Estimates, from a fitted model

ML-estimated atomic volume [Å^3]
Rb6U6.2S0.8W5O39: 17.36
PoPt: 23.6
ThPd₄I₃N₃: 21.9
KUAlAs₂O₁₀: 15.15
UMoO4: 12.50
H₆Na₃O₁₄P₃Th: 11.26
praseodymium protactinium sulfide Pr₂PaS₂: 24.9
CaPa₄H₆S₂O₁₆: 11.94
yttrium protactinium oxide Y₃PaO₇ (Pna2₁, orthorhombic): 14.01
Cs₂Pu(Br₂O)₂: 33.1
USn₄ intermetallic: 25.6
uranium boride UB₆: 9.60